Estimated by a model fitted to DFT

With surrogate r2SCAN+rVV10, we obtain for ScAl3(111) on a CuInS2(103) substrate (remark: this method failed a lab check: work of separation) a work of separation of 1.63 J/m².
With surrogate r2SCAN+rVV10, we obtain for Os(0001) on LaPO4(010) (monazite structure) (remark: this method failed a lab check: a work of adhesion's change between two substrates) a work of separation of 0.65 J/m².
With surrogate r2SCAN+rVV10, we obtain for Cu3VS4(110) on a Na2PtO2(011) substrate a work of separation of 0.88 J/m².
With surrogate r2SCAN+rVV10, we obtain for KErTe2(0001) on a RbHoS2(11-20) substrate a work of separation of 0.36 J/m².
Calculations on MgSb2O6(101) on a Si2N2O(110) substrate with surrogate r2SCAN+rVV10 yield a work of separation of 2.21 J/m².
Calculations on SrMg2Bi2(10-11) on a Xe(111) substrate with surrogate r2SCAN+rVV10 yield a work of separation of 0.16 J/m².
With surrogate r2SCAN+rVV10, we obtain for Fe(100) on a Hf5Ge3(10-10) substrate a work of separation of 3.93 J/m².
With surrogate r2SCAN+rVV10, we obtain for Nb(110) on an YSi(001) substrate a work of separation of 2.83 J/m².
Calculations on AlO2H(100) on a KSmS2(10-14) substrate with surrogate r2SCAN+rVV10 yield a work of separation of 0.52 J/m².
Calculations on Pm-3m SrHg(100) on F-43m ZnS(110) with surrogate r2SCAN+rVV10 (remark: this method failed a lab check: work of separation) yield a work of separation of 1.18 J/m².
Calculations on K2PtCl4(001) on a BeS(100) substrate with surrogate r2SCAN+rVV10 yield a work of separation of 0.55 J/m².
Calculations on Fm-3m TiC(100) on I4/mmm Ba2ZnN2(101) with surrogate r2SCAN+rVV10 (remark: this method failed a lab check: work of separation) yield a work of separation of 0.63 J/m².
Calculations on YAg(110) on a WO3(001) substrate with surrogate r2SCAN+rVV10 (remark: this method failed a lab check: work of separation) yield a work of separation of 2.62 J/m².
Calculations on K(100) on a Ta2Se(001) substrate with surrogate r2SCAN+rVV10 yield a work of separation of 0.63 J/m².
Calculations on NiAs(10-10) on a Sr4As2O(001) substrate with surrogate r2SCAN+rVV10 (remark: this method failed a lab check: work of separation) yield a work of separation of 1.27 J/m².
With surrogate r2SCAN+rVV10, we obtain for C2/c BiO2(100) on Pm-3m RbAu(110) a work of separation of 1.24 J/m².
With surrogate r2SCAN+rVV10, we obtain for ScPt3(100) on a Ba2PdF6(100) substrate (remark: this method failed a lab check: work of separation) a work of separation of 1.55 J/m².
With surrogate r2SCAN+rVV10, we obtain for P6/mmm LaGa2(10-12) on I4/mmm ZrH2(101) a work of separation of 1.71 J/m².
With surrogate r2SCAN+rVV10, we obtain for cubic CuI(110) on a LaOS(110) substrate a work of separation of 0.65 J/m².
With surrogate r2SCAN+rVV10, we obtain for CuInSe2(110) on a La2O2Se(0001) substrate a work of separation of 0.56 J/m².
With surrogate r2SCAN+rVV10, we obtain for HoHg(100) on a Cr2O3(01-12) substrate (remark: this method failed a lab check: work of separation) a work of separation of 3.2 J/m².
With surrogate r2SCAN+rVV10, we obtain for Ag(111) on LaAlO3(10−10) (rhombohedral perovskite structure) (remark: this method failed a lab check: a work of adhesion's change between two substrates) a work of separation of 0.72 J/m².
Calculations on Cmc21 Bi2SiO5(100) on Fd-3m MgIn2S4(100) with surrogate r2SCAN+rVV10 yield a work of separation of 1.24 J/m².
Calculations on NbSb2(001) on an YZn(100) substrate with surrogate r2SCAN+rVV10 yield a work of separation of 2.63 J/m².